Machine-learning estimates, not calculations

With surrogate r²SCAN+rVV10, we obtain for P63/mmc Ho(10-11) on Fm-3m Pt(110) a work of separation of 5.45 J/m^2.

With surrogate r²SCAN+rVV10, we obtain for MgCu2-type NdPt₂(110) on top of hexagonal Nb₄AlC₃(0001) a work of separation of 3.98 J/m^2.